| crystal | space group | functional | estimated band gap [eV] |
|---|---|---|---|
| Ag₂Mn₃S₆ (silver manganese sulfide) | C2/m | ML-r2SCAN+rVV10 | 0.00 |